Estimates, from a fitted model

Columns: ML-estimated bulk modulus K [GPa]; ML-estimated average atomic volume [Å³]; ML-estimated shear modulus [GPa]; ML-estimated thermal conductivity k [W/mK]; ML-estimated linear thermal expansivity [ppm/K]
Sn0.75Ge0.25Se | 34.8 25.9 17.0 0.87 14.9
BCr3Ho4O12 | 199 10.91 98 2.94 7.8
zinc gold hafnium nitride ZnAu2Hf4N4 | 202 13.79 91 16.2 8.5
cerium nitride CeN3 | 88 14.33 39.0 4.93 14.7
Sm3Cu4In4 intermetallic | 76 20.8 39.3 18.2 15.8
ZnSb1.84Ga0.16 | 52 27.6 25.2 2.41 10.9
mercury zinc telluride Hg0.9Zn0.1Te | 44.1 33.0 15.0 0.94 5.7
Fe0.88Mn0.12 intermetallic | 140 12.05 77 36.8 12.3
Ho1.95Nd0.05Mn2O7 | 213 11.07 103 3.46 8.0
P21/c O9S2Ta2 | 41.8 14.02 30.4 3.72 10.1
vanadium scandium boride VScB3 | 207 9.62 194 44.6 7.1
PrCo4P12 | 152 14.24 112 8.0 8.4
zinc mercury oxide ZnHgO2 | 83 13.68 22.3 4.12 9.9
P4/nmm CuBiSe0.95S0.05O | 83 17.38 33.2 0.88 16.9
holmium erbium antimonide Ho0.01Er0.99Sb | 65 28.6 40.3 14.9 11.0
TbMg2Bi2 intermetallic | 42.5 29.3 27.5 3.48 13.3
CaS2 | 62 21.5 32.2 3.46 15.0
B4Ir4Tb | 259 12.31 78 9.7 6.4
C2/m YIO | 38.2 24.2 22.9 3.32 17.3
Co4Ge3LaSb9 | 99 21.3 59 2.88 11.9
Fd-3m B2CdS4 | 82 17.02 34.8 3.94 7.3
strontium tantalum molybdenum oxide Sr2TaMoO6 | 168 12.91 82 3.67 7.8
rhenium bromide ReBr4 | 13.4 29.3 7.8 1.33 29.1
Y0.3916Gd0.4984Ta2 intermetallic | 108 21.8 41.8 10.8 6.2
gallium nitride GaN2 | 227 9.41 141 34.8 6.3
AlSnH12C3 | 9.0 11.32 5.8 1.96 26.2
calcium lanthanum oxide Ca3La2O8 | 109 14.67 52 2.58 13.4
tin arsenide Sn3As4 | 48.1 24.5 29.3 12.5 14.3
V0.97Ni0.03B2 | 258 7.87 229 78 6.8
CrHS2 | 52 15.70 32.7 4.22 13.3
Im-3 Os4P12Sc | 192 15.03 107 7.6 6.6
AsBi | 44.3 28.1 21.1 6.3 12.7